Estimates from a network trained on simulations for known or invented materials

ML-r2SCAN with spin–orbit coupling predicts that GaAl3Sb3As (space group No. 31) has a conduction spin splitting coefficient α of 0.1875 eV Å.